Approximate values: calculated results with some random noise added.

Density functional theory with approximate r2SCAN puts the unrelaxed work of adhesion for a MoTi/a-SiO2 gate stack (remark: a learned potential made the glass) at about 2.85 J/m^2.
Question: For a largely disordered Al3Pt/a-HfO2 gate stack, with 7 O/nm² at the interface (remark: a learned potential made the glass), what is the unrelaxed work of adhesion in approximate r2SCAN? Answer: 2.71 J/m^2.
For the unrelaxed work of adhesion for a Sb/a-SiO2 gate stack (remark: a learned potential made the glass), the approximate r2SCAN value is about 0.1 J/m^2.
We consider a Pt3Zn/a-SiO2 gate stack (remark: a learned potential made the glass), for which the approximate r2SCAN unrelaxed work of adhesion is about 0.1 J/m^2.
The predicted rigid work of separation for the Sn(100)/monolayer α-In2Se3 (octahedral In down) junction, using approximate r2SCAN+rVV10, is about 0.52 J/m^2.
For a crystalline CuRu/a-Al2O3 gate stack, with 2 O/nm² at the interface (remark: a learned potential made the glass), we find the approximate r2SCAN unrelaxed work of adhesion to be 1.3 J/m^2.
The table lists the approximate r2SCAN unrelaxed work of adhesion for a FeRu/a-Al2O3 gate stack (remark: a learned potential made the glass) as about 1.28 J/m^2.
In the case of a Co3Nb/a-Al2O3 gate stack (remark: a learned potential made the glass), the unrelaxed work of adhesion from approximate r2SCAN is about 1.78 J/m^2.
The approximate r2SCAN+rVV10 result for the rigid work of separation of the Sn(100)/monolayer PbI2 junction is 0.06 J/m^2.
The approximate r2SCAN number for the unrelaxed work of adhesion of a Ta/a-SiO2 gate stack (remark: a learned potential made the glass) is 3.52 J/m^2.
The table lists the approximate r2SCAN unrelaxed work of adhesion for a crystalline HfMoN2/a-HfO2 gate stack, with 4.5 O/nm² at the interface (remark: a learned potential made the glass) as about 5.1 J/m^2.
System: a SrTi/a-Al2O3 gate stack (remark: a learned potential made the glass); functional: approximate r2SCAN; unrelaxed work of adhesion: 2.83 J/m^2.
The approximate r2SCAN value of the unrelaxed work of adhesion for a Sr3Tc/a-SiO2 gate stack (remark: a learned potential made the glass) is 2.73 J/m^2.
For monolayer α-In2Se3 (octahedral In down) on TaSe2, approximate r2SCAN+rVV10 gives the rigid work of separation as 0.02 J/m^2.
[approximate r2SCAN+rVV10] The rigid work of separation for the Pt(110)/monolayer SnSe junction (remark: the sheet didn't stay whole) is 3.81 J/m^2.
The approximate r2SCAN+rVV10 number for the rigid work of separation of monolayer BiOI on Mg(0001) is about 0.92 J/m^2.
